A fitted model's guesses for known or invented materials:

Calculations on glassy Na–Sr–O–N (45.3 at.% Na, 16.8 at.% Sr, 34.9 at.% O and 3 at.% N) with ML-DFT (r2SCAN) (remark: a learned potential made the glass) yield a low-frequency dielectric constant of 11.3.

Calculations on glassy BN (atomic ratio B:N = 65:35, mass density 2.671 g cm⁻³) with ML-DFT (r2SCAN) (remark: a learned potential made the glass) yield a low-frequency dielectric constant of 11.1.

With ML-DFT (r2SCAN), we obtain for amorphous Sb34Ge8Te58 (remark: a learned potential made the glass) a low-frequency dielectric constant of 41.6.

Calculations on a-Ti$_{0.64}$Nb$_{0.3}$Al$_{0.06}$O$_{2.12}$ with ML-DFT (r2SCAN) (remark: a learned potential made the glass) yield a low-frequency dielectric constant of 27.4.

With ML-DFT (r2SCAN), we obtain for glassy Si–Al–La–B–O–N (19.8 at.% Si, 9.5 at.% Al, 5.1 at.% La, 2.2 at.% B, 60.2 at.% O and 3.2 at.% N) (remark: a learned potential made the glass) a low-frequency dielectric constant of 7.5.

Calculations on amorphous Si67Al19Na14 oxide with ML-DFT (r2SCAN) (remark: a learned potential made the glass) yield a low-frequency dielectric constant of 4.95.

Calculations on glassy Si–Zr–O–N (20.9 at.% Si, 15.1 at.% Zr, 48 at.% O and 16 at.% N) with ML-DFT (r2SCAN) (remark: a learned potential made the glass) yield a low-frequency dielectric constant of 11.7.

Calculations on glassy La–Hf–Al–Si–O–N (26.9 at.% La, 5.9 at.% Hf, 3.6 at.% Al, 3.2 at.% Si, 53.8 at.% O and 6.7 at.% N) with ML-DFT (r2SCAN) (remark: a learned potential made the glass) yield a low-frequency dielectric constant of 22.9.

With ML-DFT (r2SCAN), we obtain for glassy Ta17.5Zn5.8Ti4.9Ge4.2O67.6 (remark: a learned potential made the glass) a low-frequency dielectric constant of 17.4.

Calculations on glassy Hf31.26B1.68Si0.67O66.39 with ML-DFT (r2SCAN) (remark: a learned potential made the glass) yield a low-frequency dielectric constant of 18.2.

With ML-DFT (r2SCAN), we obtain for glassy GeSbTeSe (atomic ratio Ge:Sb:Te:Se = 33:27:17:23) (remark: a learned potential made the glass) a low-frequency dielectric constant of 30.6.

With ML-DFT (r2SCAN), we obtain for glassy Ti21.7Zr10Si1.7O66.7 (remark: a learned potential made the glass) a low-frequency dielectric constant of 26.2.